Surrogate-model predictions

A complex of scandium substituting for hafnium and an extra, interstitial nickel atom in ferroelectric orthorhombic HfO2 was studied in surrogate HSE06, where its binding energy (positive if they attract) (Sc_Hf(-1) + Ni_i(-1) → Sc_Hf–Ni_i(-2)) equals 0.12 eV. A complex of substitutional Te on the O site and the W_In substitutional defect at nearest-neighbour separation in crystalline InGaZnO4, with Ga and Zn ordered in rows was studied in ML-predicted HSE06 (remark: shallow levels aren't counted), where its +5/+3 thermodynamic level below the CBM equals 2.54 eV.